Estimates for ideal, clean interfaces

SrTiO3(100) grown on Cu2WS4(001) | ML-estimated r2SCAN+rVV10 | interfacial work of separation: 0.51 J/m^2
Mg2Si(110) grown on cubic ZrO2(110) | ML-estimated r2SCAN+rVV10 | interfacial work of separation: 1.67 J/m^2
CaCd2As2(0001) grown on MoSe2(0001) | ML-estimated r2SCAN+rVV10 | interfacial work of separation: 0.43 J/m^2
P63/mmc Co(0001) on Pm-3m Fe4N(111) | ML-estimated r2SCAN+rVV10 | interfacial work of separation: 5.13 J/m^2
hexagonal Co(0001) grown on ScAl3(100) | ML-estimated r2SCAN+rVV10 | interfacial work of separation: 3.81 J/m^2
Co2MnSi(110) grown on Hf5Te4(100) | ML-estimated r2SCAN+rVV10 | interfacial work of separation: 1.49 J/m^2
Co2FeAl(110) grown on tetragonal MoO2(101) | ML-estimated r2SCAN+rVV10 | interfacial work of separation: 2.24 J/m^2
TiAl(101) grown on monoclinic MoO2(10-1) | ML-estimated r2SCAN+rVV10 | interfacial work of separation: 3.73 J/m^2
Pm-3n W(110) on Pnnm CaCl2(110) | ML-estimated r2SCAN+rVV10 (remark: this method failed a lab check: work of separation) | interfacial work of separation: 0.73 J/m^2
ZrGe(001) grown on rhombohedral InSe(0001) | ML-estimated r2SCAN+rVV10 (remark: this method failed a lab check: work of separation) | interfacial work of separation: 0.7 J/m^2
Mo3Ga(100) grown on ferroelectric orthorhombic HfO2(100) | ML-estimated r2SCAN+rVV10 (remark: this method failed a lab check: work of separation) | interfacial work of separation: 2.07 J/m^2
Ni(110) grown on Li2ZrF6(10-10) | ML-estimated r2SCAN+rVV10 (remark: this method failed a lab check: work of separation) | interfacial work of separation: 0.52 J/m^2
Fe(110) grown on SrSe(100) | ML-estimated r2SCAN+rVV10 (remark: this method failed a lab check: work of separation) | interfacial work of separation: 1.04 J/m^2
R-3m PtTe(0001) on F-43m GaAs(111)A | ML-estimated r2SCAN+rVV10 (remark: this method failed a lab check: work of separation) | interfacial work of separation: 0.72 J/m^2
TiC(100) grown on NbRu(110) | ML-estimated r2SCAN+rVV10 | interfacial work of separation: 3.72 J/m^2
TaB2(10-11) grown on PbSe(111) | ML-estimated r2SCAN+rVV10 (remark: this method failed a lab check: work of separation) | interfacial work of separation: 0.64 J/m^2
W2C(010) grown on RuAl2(001) | ML-estimated r2SCAN+rVV10 (remark: this method failed a lab check: work of separation) | interfacial work of separation: 4.13 J/m^2
Fm-3m Co2MnSi(111) on R-3m NaInSe2(10-11) | ML-estimated r2SCAN+rVV10 (remark: this method failed a lab check: work of separation) | interfacial work of separation: 1.68 J/m^2
PdGa(100) grown on SiC2N4(100) | ML-estimated r2SCAN+rVV10 (remark: this method failed a lab check: work of separation) | interfacial work of separation: 0.78 J/m^2
CuPd(110) on top of CrB-structured VB(111) | ML-estimated r2SCAN+rVV10 (remark: this method has passed no lab check, and failed one on pairs that react) | interfacial work of separation: 4.07 J/m^2
P63/mmc Ru(10-10) on Pnma IrSi(010) | ML-estimated r2SCAN+rVV10 | interfacial work of separation: 4.54 J/m^2
Fm-3m Cu(110) on Pm-3m ThRh3(100) | ML-estimated r2SCAN+rVV10 | interfacial work of separation: 3.75 J/m^2
RbLaO2(10-14) grown on CaF2(110) | ML-estimated r2SCAN+rVV10 | interfacial work of separation: 0.88 J/m^2
ZrN(100) grown on SrO(100) | ML-estimated r2SCAN+rVV10 (remark: this method failed a lab check: work of separation) | interfacial work of separation: 0.93 J/m^2